Machine-learning estimates, not calculations

Q: What does ML-r2SCAN+rVV10 give for the LaSeF(10-10)/AlInP2(001) [zincblende (100)] interface?
A: The work of separation W_sep is 0.6 J/m2.

Q: What does ML-r2SCAN+rVV10 give for the Ni3Si(110)/SrZrN2(10-14) interface (remark: this method failed a lab check: work of separation)?
A: The work of separation W_sep is 2.9 J/m2.

Task: estimate the ML-r2SCAN+rVV10 result for the TiW(100) [bcc (100)]/InP(110) interface (remark: this method failed a lab check: work of separation).
Answer: work of separation W_sep 3.3 J/m2

Q: What does ML-r2SCAN+rVV10 give for the LaS(100)/Sc5Si3(0001) interface?
A: The work of separation W_sep is 1.5 J/m2.

Task: estimate the ML-r2SCAN+rVV10 result for the Ru4Si3(001)/InSe(0001) [P63/mmc] interface (remark: this method failed a lab check: work of separation).
Answer: work of separation W_sep 0.8 J/m2

Q: What does ML-r2SCAN+rVV10 give for the TiRe(110)/NbPd3(001) interface?
A: The work of separation W_sep is 5.2 J/m2.

Task: estimate the ML-r2SCAN+rVV10 result for the Pd7Se2(001)/Re(10-10) interface.
Answer: work of separation W_sep 3.5 J/m2

Q: What does ML-r2SCAN+rVV10 give for the RbHoSe2(10-14)/cubic CdS(110) interface?
A: The work of separation W_sep is 0.6 J/m2.

Q: What does ML-r2SCAN+rVV10 give for the TiC(100)/CaMg2N2(0001) interface (remark: this method failed a lab check: work of separation)?
A: The work of separation W_sep is 1.4 J/m2.

Q: What does ML-r2SCAN+rVV10 give for the MoSi2(101)/W2C(101) interface?
A: The work of separation W_sep is 4.1 J/m2.

Q: What does ML-r2SCAN+rVV10 give for the Ca(100)/CaZrO3(001) interface (remark: this method failed a lab check: work of separation)?
A: The work of separation W_sep is 1 J/m2.

Task: estimate the ML-r2SCAN+rVV10 result for the Ni2Si(101)/Al(110) interface.
Answer: work of separation W_sep 3.1 J/m2

Q: What does ML-r2SCAN+rVV10 give for Pd(001) in contact with Sr-terminated SrVO3(001) (cubic perovskite structure) (remark: this method has passed no lab check, and failed one on pairs that react)?
A: The work of separation W_sep is 1.5 J/m2.

Q: What does ML-r2SCAN+rVV10 give for the Cr(110)/WC(11-20) interface?
A: The work of separation W_sep is 4.7 J/m2.

Q: What does ML-r2SCAN+rVV10 give for the HfPdSn(110)/BP(110) interface?
A: The work of separation W_sep is 2.4 J/m2.

Q: What does ML-r2SCAN+rVV10 give for the In(110)/Ba4Sb2O(001) interface (remark: this method failed a lab check: work of separation)?
A: The work of separation W_sep is 0.9 J/m2.